# Surrogate-model predictions (not first-principles results)

## MgNi6Sn [P-6m2]
ML-PBEsol results
bulk modulus B0: 174 GPa